Rough figures, taken from calculations and perturbed at random

{"compound": "α-Al2O3", "system": "Hf on Al's site", "method": "approximate HSE06", "transition level above valence band (0/-1) [eV]": 7.76}
{"compound": "3C-SiC", "space_group": "F-43m", "system": "B on Si's site", "method": "approximate HSE06", "ε(0/-1) referenced to the valence band edge [eV]": 0.7}
{"compound": "CuAu-I ordered InGaAs2", "system": "Si_In substitutional defect paired with a vacancy on the In sublattice at nearest-neighbour distance, an ordered alloy", "method": "approximate HSE06", "remark": "v_In can rearrange into a lower defect", "complex binding energy, Si_In(+1) + v_In(-1) → Si_In–v_In(0) [eV]": 0.26}
{"compound": "HfO2", "space_group": "Pca21", "system": "C on O's site next to Sr on Hf's site", "method": "approximate HSE06", "energy gain upon C_O(+2) + Sr_Hf(-2) → C_O–Sr_Hf(0) [eV]": 1.6}
{"compound": "rhombohedral LaAlO3", "system": "La monovacancy as a nearest neighbour of one F atom in place of a host O atom", "method": "approximate HSE06", "E_C − ε(+1/0) [eV]": 5.5}
{"compound": "orthorhombic Si2N2O", "system": "C substituting for N in the first coordination shell of a vacancy left by a missing O atom", "method": "approximate HSE06", "distance of the +1/0 level below the conduction band [eV]": 4.39}
{"compound": "cubic Y2O3", "system": "vacancy left by a missing O atom directly beside Si on the Y sublattice", "method": "approximate HSE06", "pair binding energy at total charge -1 [eV]": 1.02}
{"compound": "HfZrO4", "space_group": "Pc", "system": "O vacancy, an ordered alloy", "method": "approximate HSE06", "transition level above valence band (+2/+1) [eV]": 3.62}